Surrogate-model predictions

Within ML-estimated hybrid DFT (HSE06), Mo on Hf's site next to interstitial Na in monoclinic HfO2 (space group P21/c) (remark: shallow levels aren't counted) is found to have a transition level above valence band (+2/+1) of 3 eV.

Within surrogate hybrid DFT (HSE06), the complex formed by a W atom occupying a Hf lattice site and a C atom occupying a Zr lattice site (W_Hf–C_Zr) in HfZrO₄ (space group Pc) (alloy with ordered site occupancy) (remark: shallow levels aren't counted) is found to have a transition level above valence band (-5/-6) of 5.35 eV.

The complex formed by an Y atom occupying a Ga lattice site and a Ga antisite on the N site (Y_Ga–Ga_N) in wurtzite GaN was studied in ML-predicted hybrid DFT (HSE06) (remark: shallow levels aren't counted), where its transition level above valence band (0/-1) equals 2.54 eV.

Within ML-hybrid DFT (HSE06), C on O's site next to interstitial Li in bixbyite In2O3 (space group Ia-3) (remark: shallow levels aren't counted) is found to have a transition level above valence band (+7/+5) of 1.1 eV.

Within ML-estimated hybrid DFT (HSE06), the complex formed by an interstitial Cr atom and an interstitial C atom (Crᵢ–Cᵢ) in diamond cubic Si (remark: shallow levels aren't counted) is found to have a transition level above valence band (+1/0) of 0.25 eV.

Within ML-estimated hybrid DFT (HSE06), the complex formed by a B vacancy and a Mg atom occupying a B lattice site (V_B–Mg_B) in h-BN (space group P6₃/mmc) (remark: shallow levels aren't counted) is found to have a transition level above valence band (0/-1) of 2.28 eV.

C on Ga's site next to interstitial Na in zinc-blende GaAs (space group F-43m) was studied in surrogate hybrid DFT (HSE06) (remark: shallow levels aren't counted), where its transition level above valence band (+2/0) equals 0.81 eV.

The complex formed by interstitial Al and a Mo atom occupying an Al lattice site (Alᵢ–Mo_Al) in wurtzite AlN (space group P6₃mc) was studied in ML-predicted hybrid DFT (HSE06) (remark: shallow levels aren't counted), where its transition level above valence band (-1/-2) equals 5.35 eV.

The complex formed by a Sb atom occupying a Ge lattice site and a Li atom occupying a Ge lattice site (Sb_Ge–Li_Ge) in rutile GeO₂ (space group P4₂/mnm) was studied in estimated hybrid DFT (HSE06) (remark: shallow levels aren't counted), where its transition level above valence band (+1/0) equals 0.6 eV.

As on Si's site next to Ga on C's site in 4H-SiC (space group P63mc) was studied in ML-predicted hybrid DFT (HSE06) (remark: shallow levels aren't counted), where its transition level above valence band (+2/+1) equals 0.12 eV.

Within ML-hybrid DFT (HSE06), the complex formed by a P atom occupying an O lattice site and a Cu atom occupying a Zr lattice site (P_O–Cu_Zr) in m-ZrO₂ (remark: shallow levels aren't counted) is found to have a transition level above valence band (+6/+4) of 0.94 eV.

Within ML-predicted hybrid DFT (HSE06), the complex formed by an interstitial Mn atom and a Sn atom occupying a La lattice site (Mnᵢ–Sn_La) in hexagonal La₂O₃ (remark: shallow levels aren't counted) is found to have a transition level above valence band (-2/-3) of 4.93 eV.

Within ML-hybrid DFT (HSE06), the complex formed by a Si atom occupying a Zn lattice site and a Cl atom occupying a Te lattice site (Si_Zn–Cl_Te) in zinc-blende ZnTe (remark: shallow levels aren't counted) is found to have a transition level above valence band (+3/+1) of 0.51 eV.

Within surrogate hybrid DFT (HSE06), the complex formed by an interstitial F atom and a substitutional Mg dopant (Fᵢ–Mg_C) in C (space group Fd3̄m) (remark: shallow levels aren't counted) is found to have a transition level above valence band (-2/-3) of 4.91 eV.

Within surrogate hybrid DFT (HSE06), a nitrogen divacancy (V_N–V_N) in β-Si₃N₄ (remark: shallow levels aren't counted) is found to have a transition level above valence band (+4/+2) of 0.15 eV.

Within surrogate hybrid DFT (HSE06), Mg on Ga's site next to Na on Ga's site in beta-Ga2O3 (space group C2/m) (remark: shallow levels aren't counted) is found to have a transition level above valence band (-2/-3) of 2.08 eV.